Surrogate-model predictions

At the surrogate r²SCAN+rVV10 level, I4/m Ti₅Te₄(110) on R3̄ SbI₃(101̄1) (remark: this method failed a lab check: work of separation) shows a work of separation of 0.5 J/m².
At the surrogate r²SCAN+rVV10 level, P63/mmc Ti(10-10) on Pnma ThSe2(101) (remark: this method failed a lab check: work of separation) shows a work of separation of 2.2 J/m².
According to surrogate r²SCAN+rVV10, Fm3̄m PtSn₂(110) on Pnma SnSe(100) (remark: this method failed a lab check: work of separation) has a work of separation of 0.6 J/m².
According to surrogate r²SCAN+rVV10, Fm3̄m TbTe(100) on P4/nmm HfSiS(001) has a work of separation of 0.6 J/m².
At the surrogate r²SCAN+rVV10 level, P2₁/m MoTe₂(001) on P6₃/mmc Hf(101̄0) shows a work of separation of 1.7 J/m².
At the surrogate r²SCAN+rVV10 level, P4₂/mnm CrO₂(100) on Pm3̄m NbRh₃(100) shows a work of separation of 2.9 J/m².
At the surrogate r²SCAN+rVV10 level, Fm-3m HfO2(110) on Fm-3m SnTe(110) shows a work of separation of 0.7 J/m².
According to surrogate r²SCAN+rVV10, P6/mmm LaCu₂(0001) on Ibam SiS₂(100) (remark: this method failed a lab check: work of separation) has a work of separation of 1.3 J/m².